Estimated by a model fitted to DFT

At the ML-predicted r2SCAN level, the interstitial Ge atom in charge state 0 in ZnS (zinc-blende) shows an energy barrier for diffusion (excluding formation) of 0.81 eV. At the ML-predicted HSE06 level, the I_O-V_O pair carrying total charge +1 in In2O3 (Ia-3) (bixbyite) shows a kinetic barrier to long-range diffusion of 3.19 eV. At the ML-estimated r2SCAN level, vacancy-mediated Ta_Zn (V_Zn partner), q = 0 in ZnSe (zinc-blende) shows a long-range migration barrier of 1.7 eV. At the ML-predicted r2SCAN level, interstitially diffusing S, q = -2 in GaP (zinc-blende) shows a rate-limiting migration barrier of 1.17 eV.